{"formula": "CuPdZr₃", "sg": "I4mm, tetragonal", "xc": "ML-r2SCAN", "average elastic wave velocity v_m [km s⁻¹]": 2.75}